lanthanum niobate/gallium phosphide interface by ML-r²SCAN with hybrid band edges (remark: a learned potential made the glass; this method failed a lab check) => conduction band offset (CBO, LaNbO4 relative to GaP) 0.81 eV
Dy0.7Ga0.3O1.5/silicon interface by ML-r²SCAN with hybrid band edges (remark: a learned potential made the glass; this method failed a lab check; 4f levels left out) => conduction band offset (CBO, Dy0.7Ga0.3O1.5 relative to Si) 1.22 eV
Al2Ba2O5/SiGe interface by ML-r²SCAN with hybrid band edges (remark: a learned potential made the glass; this method failed a lab check) => conduction band offset (CBO, Al2Ba2O5 relative to SiGe) 2.05 eV
Pr0.7Ge0.3O1.65/gallium nitride interface by ML-r²SCAN with hybrid band edges (remark: a learned potential made the glass; this method failed a lab check; 4f levels left out) => conduction band offset (CBO, Pr0.7Ge0.3O1.65 relative to GaN) 1.59 eV
amorphous Hf0.8Ti0.2O1.71N0.19 on 4H-SiC by ML-r²SCAN with hybrid band edges (remark: a learned potential made the glass; this method failed a lab check) => conduction band offset (CBO, Hf0.8Ti0.2O1.71N0.19 relative to 4H-SiC) 0.15 eV
Ca0.6Hf0.4O1.4/1L-MoS2 interface by ML-r²SCAN with hybrid band edges (remark: a learned potential made the glass; this method failed a lab check) => conduction band offset (CBO, Ca0.6Hf0.4O1.4 relative to MoS2) 3.42 eV
Ga0.6Zr0.4O1.24N0.31/1L-WSe2 interface by ML-r²SCAN with hybrid band edges (remark: a learned potential made the glass; this method failed a lab check) => conduction band offset (CBO, Ga0.6Zr0.4O1.24N0.31 relative to WSe2) 0.59 eV
Ti0.8Nd0.2O1.9/4H-SiC interface by ML-r²SCAN with hybrid band edges (remark: a learned potential made the glass; this method failed a lab check; 4f levels left out) => conduction band offset (CBO, Ti0.8Nd0.2O1.9 relative to 4H-SiC) -0.37 eV
yttrium tantalate/1L-WS2 interface by ML-r²SCAN with hybrid band edges (remark: a learned potential made the glass; this method failed a lab check) => conduction band offset (CBO, YTaO4 relative to WS2) 1.74 eV
Nb0.6Sc0.4O2.1/gallium phosphide interface by ML-r²SCAN with hybrid band edges (remark: a learned potential made the glass; this method failed a lab check) => conduction band offset (CBO, Nb0.6Sc0.4O2.1 relative to GaP) 0.42 eV
Sc0.7Al0.3O0.91N0.39/SiGe3 interface by ML-r²SCAN with hybrid band edges (remark: a learned potential made the glass; this method failed a lab check) => conduction band offset (CBO, Sc0.7Al0.3O0.91N0.39 relative to SiGe3) 1.92 eV
Al0.5B0.5O1.09N0.27/4H-SiC interface by ML-r²SCAN with hybrid band edges (remark: a learned potential made the glass; this method failed a lab check) => conduction band offset (CBO, Al0.5B0.5O1.09N0.27 relative to 4H-SiC) 1.83 eV
amorphous Ti0.9Sc0.1O1.19N0.51 on monolayer MoS2 by ML-r²SCAN with hybrid band edges (remark: a learned potential made the glass; this method failed a lab check) => conduction band offset (CBO, Ti0.9Sc0.1O1.19N0.51 relative to MoS2) 0.42 eV
amorphous Be0.8S0.2O1.2 on GaN by ML-r²SCAN with hybrid band edges (remark: a learned potential made the glass; this method failed a lab check) => conduction band offset (CBO, Be0.8S0.2O1.2 relative to GaN) 3.57 eV
amorphous Ti0.7Lu0.3O1.13N0.48 on 4H-SiC by ML-r²SCAN with hybrid band edges (remark: a learned potential made the glass; this method failed a lab check) => conduction band offset (CBO, Ti0.7Lu0.3O1.13N0.48 relative to 4H-SiC) -0.80 eV
TbO1.29N0.14/InGaP2 interface by ML-r²SCAN with hybrid band edges (remark: a learned potential made the glass; this method failed a lab check; 4f levels left out) => conduction band offset (CBO, Tb1O1.29N0.14 relative to InGaP2) 1.46 eV